Wherever a method is named below, the value is a machine-learned estimate of what it would give, not a calculation or measurement. Some random noise has been added.

Going by ML-estimated DFT-HSE06, the full dissociation energy (cost of separating the cluster into a vacancy and individual dopants, all neutral) for a cluster of three Se and one N substituted next to a vacancy in diamond cubic Si (No. 227) should be about 10.69 eV.
The ML-estimated DFT-HSE06 prediction for the pairing energy for neutral defects (positive if bound) of Au on Si's site next to interstitial Cu in diamond cubic Si (Fd-3m) is 1.5 eV.
Going by ML-estimated DFT-HSE06, the binding energy (positive if they attract) (between neutral defects) for the Fe_i-Sb_Ge associate in zinc-blende SiGe (alloy in an ordered configuration) should be 0.1 eV.
In ML-estimated DFT-HSE06, the interstitial binding energy (relative to the existing neutral cluster and a distant neutral interstitial, positive if bound) associated with the complex formed when the tantalum interstitial joins a single Zn2V defect in diamond cubic Si (Fd3̄m, No. 227) is about 2.4 eV.
Q: What is the ML-estimated DFT-HSE06 total binding energy (fully separated minus clustered, neutral charge states throughout) for a vacancy whose nearest neighbours include three S and one As in diamond cubic Si (Fd-3m)? A: about 10.1 eV.
The short answer is that the ML-estimated DFT-HSE06 interstitial binding energy (relative to the existing neutral cluster and a distant neutral interstitial, positive if bound) for a dopant-vacancy complex of composition In4V in diamond cubic elemental silicon after capturing a single nitrogen interstitial is 1.9 eV.
Using ML-estimated DFT-HSE06, we find that the binding energy Eb (positive means attraction) for neutral pair from neutral constituents for Te on Si's site next to interstitial Zn in diamond cubic Si (Fd-3m) is 0.3 eV.
Evaluating the complex binding energy (neutral defects, positive if bound) for the Zn_i-Be_Si complex in diamond cubic Si (Fd-3m) with ML-estimated DFT-HSE06 gives 2.4 eV.
We report the ML-estimated DFT-HSE06 incremental interstitial binding energy for the Ru_i defect added to the dopant-decorated vacancy AsV in diamond-cubic Ge (Fd-3m) (remark: all defects neutral) as about 3.8 eV.
